Formula, Symmetry, Case, Functional, Remark, Result
amorphous Ge27.8Mg17.1O19.8N35.3, -, -, ML-r²SCAN, a learned potential made the glass, static dielectric constant 10.9
trigonal Ca3Y2Mg2NbRu10, No. 156, -, ML-r²SCAN, -, enthalpy of formation -0.11 eV/atom
tetragonal Na2CoV2O7, No. 113, (100) slab, ML-r²SCAN, -, ionization potential (IP) 4.76 eV
AuRe in contact with SiO2, -, -, ML-r²SCAN, a learned potential made the glass, unrelaxed W_ad 0.08 J/m^2
GdSi2/AlSb (001), -, -, ML-r²SCAN, -, interfacial energy -0.08 J/m^2
orthorhombic Sm4O4Se2S, No. 38, -, ML-r2SCAN+rVV10, -, shear modulus G 41.1 GPa
La0.5Bi0.5Al0.75Sc0.25O3/NaTaO3 on PbTiO3(001), -, -, an ML model of a dielectric-dependent hybrid + spin-orbit coupling, this method failed a lab check, valence band discontinuity ΔE_v (positive if higher in La0.5Bi0.5Al0.75Sc0.25O3) 0.44 eV
semi-Heusler copper manganese antimonide, -, -, ML-GGA-PBEsol, -, electrical resistivity at 300 K 36.0 μΩ cm
tetragonal CaNi6Sb2, No. 123, -, ML-r²SCAN, -, Drude plasma energy ħΩ_p 3.38 eV
tetragonal Dy2PdGeO6, No. 115, (001) slab, ML-r²SCAN, -, surface energy 1.40 J/m^2
amorphous TiTeS (atomic ratio Ti:Te:S = 40:28:32), -, -, ML-r²SCAN, a learned potential made the glass, static dielectric constant 24.2
LaSn3/β-Ga2O3 (-201), -, -, ML-r²SCAN, -, interfacial energy -1.40 J/m^2
In0.875Ga0.125P/Al0.875Ga0.125As0.9375Sb0.0625 on GaAs(001), -, -, ML-HSE06 + spin-orbit coupling, this method failed a lab check, conduction band discontinuity ΔE_c (positive if higher in Al0.875Ga0.125As0.9375Sb0.0625) 0.31 eV
orthorhombic Ir2Ag, No. 55, -, ML-r²SCAN, -, shear modulus G 101 GPa
tetragonal CsRb2In6, No. 139, -, ML-r²SCAN, -, enthalpy of formation -0.22 eV/atom
amorphous Hf16.4Ta11Ti4.1O68.5, -, -, ML-r2SCAN with HSE06's shift, a learned potential made the glass; this method failed a lab check, predicted optical band gap (Tauc) 4.48 eV